Surrogate-model predictions

compound; symmetry; system; method; result
polar orthorhombic hafnium dioxide; Pca21, No. 29; P_{O}–In_{Hf} center; ML-predicted hybrid DFT (HSE06); binding energy E_b for (In_{Hf}-P_{O})⁰ formed from In_{Hf}¹⁻ + P_{O}¹⁺ (isolated defects minus complex) 0.62 eV
4H-silicon carbide; P63mc, No. 186; Fe in an interstitial position next to a substitutional vanadium impurity at the Si site; ML-predicted hybrid DFT (HSE06); binding energy E_b for neutral pair from neutral constituents (isolated defects minus complex) 1.54 eV